Values estimated by a neural network for known or invented materials (not calculations)

With ML-r2SCAN, we obtain for the LaSe/Ge(100) contact an interfacial energy of 0.57 J/m². Calculations on the Zr₃In/ZnTe(001) contact with ML-r2SCAN yield an interfacial energy of 0.06 J/m². With ML-r2SCAN, we obtain for NiSi on ZnTe(001) an interfacial energy of 1.44 J/m². With ML-r2SCAN, we obtain for the NbCr₂/GaN(101̄0) contact an interfacial energy of 1.35 J/m². With ML-r2SCAN, we obtain for the VPd₂/ZnO(0001) contact an interfacial energy of 0.17 J/m². Calculations on the PtSi/O-terminated diamond(100) contact with ML-r2SCAN yield an interfacial energy of -1.66 J/m². With ML-r2SCAN, we obtain for the YZn₃/GaAs(100) contact an interfacial energy of -0.14 J/m². With ML-r2SCAN, we obtain for the Y₃Ge₅/4H-SiC(0001) contact an interfacial energy of 1.56 J/m². Calculations on the Os/β-Ga₂O₃(001) contact with ML-r2SCAN yield an interfacial energy of 3.37 J/m². Calculations on Mo2B on c-BN(110) with ML-r2SCAN yield an interfacial energy of 4.24 J/m². With ML-r2SCAN, we obtain for Yb3Si5 on diamond(001) an interfacial energy of 4.17 J/m². Calculations on YRh on SiGe(001) with ML-r2SCAN yield an interfacial energy of -0.25 J/m². With ML-r2SCAN, we obtain for the CuAl₂/ZnO(0001̄) contact an interfacial energy of -3.77 J/m². With ML-r2SCAN, we obtain for the HfMo₂/3C-SiC(100) contact an interfacial energy of 1.72 J/m². Calculations on the ZrRuSi/Si(100) contact with ML-r2SCAN yield an interfacial energy of 1.07 J/m². With ML-r2SCAN, we obtain for the MgAu/InGaAs₂(001) contact an interfacial energy of 0.63 J/m². Calculations on the GdSi₂/GaAs(100) contact with ML-r2SCAN yield an interfacial energy of -0.47 J/m². With ML-r2SCAN, we obtain for the Ta₃Sn/Cd₂SeTe(001) contact an interfacial energy of 0.72 J/m². Calculations on the Mo₃Si/AlP(110) contact with ML-r2SCAN yield an interfacial energy of 1.63 J/m². With ML-r2SCAN, we obtain for ZrSi on GaN(0001) an interfacial energy of 0.70 J/m². With ML-r2SCAN, we obtain for the TiNiGa/β-Ga₂O₃(001) contact an interfacial energy of 0.15 J/m². With ML-r2SCAN, we obtain for the ZrB₂/In₂AsP(001) contact an interfacial energy of 1.38 J/m². With ML-r2SCAN, we obtain for the Ru₂Si/Ga₂AsP(001) contact an interfacial energy of 0.95 J/m². With ML-r2SCAN, we obtain for the NbC/BeTe(001) contact an interfacial energy of 1.00 J/m².